## Lu2TiO5 in Cmcm, orthorhombic
ML-r2SCAN, quasi-harmonic to first order results
mean linear thermal expansion at 300 K by r2SCAN: 5.4 10⁻⁶/K

## Co3Cu in P4132
ML-r²SCAN results
mean linear thermal expansion at 300 K: 13.4 ppm/K

## Ti2PtGa2 in P4/mbm, tetragonal
ML-r2SCAN, quasi-harmonic to first order results
mean linear thermal expansion at 300 K by r2SCAN: 9.7 10⁻⁶/K

## CaAl2 in Pmm2, orthorhombic
ML-r2SCAN, quasi-harmonic to first order results
mean linear thermal expansion at 300 K by r2SCAN: 15.1 10⁻⁶/K

## SrZrN2 in P4/nmm
ML-r²SCAN results
mean linear thermal expansion at 300 K: 7.8 ppm/K

## MnN in F-43m
ML-r²SCAN results
mean linear thermal expansion at 300 K: 3.4 ppm/K

## K3B5O8(OH)2 in Fdd2, orthorhombic
ML-r²SCAN results
mean linear thermal expansion at 300 K: 16.7 ppm/K

## Cs3CaTe12Pd8 in P1, triclinic
ML-r2SCAN, quasi-harmonic to first order results
mean linear thermal expansion at 300 K by r2SCAN: 16.9 10⁻⁶/K

## Ti3NbC4 in Cmmm, orthorhombic
ML-r²SCAN results
mean linear thermal expansion at 300 K: 6.1 ppm/K

## NbZn3Co3 in R-3m
ML-r2SCAN, quasi-harmonic to first order results
mean linear thermal expansion at 300 K by r2SCAN: 12.3 10⁻⁶/K

## OsNi3 in P6_3/mmc, hexagonal
ML-r²SCAN results
mean linear thermal expansion at 300 K: 9.0 ppm/K

## Mn5Si3-type Y5Si3
ML-r²SCAN results
mean linear thermal expansion at 300 K: 9.6 ppm/K

## Rb2NiVS4 in Fddd, orthorhombic
ML-r2SCAN+rVV10 results
mean linear thermal expansion at 300 K: 22.7 ppm/K

## magnesium ferrite in P4_122, tetragonal
ML-r2SCAN, quasi-harmonic to first order results
mean linear thermal expansion at 300 K by r2SCAN: 6.5 10⁻⁶/K

## HfSn2O6 in Cmmm, orthorhombic
ML-r2SCAN, quasi-harmonic to first order results
mean linear thermal expansion at 300 K by r2SCAN: 3.2 10⁻⁶/K

## Mg2Zr8Ti3Nb in P2_1/c, monoclinic
ML-r2SCAN+U results
mean linear thermal expansion at 300 K: 8.4 ppm/K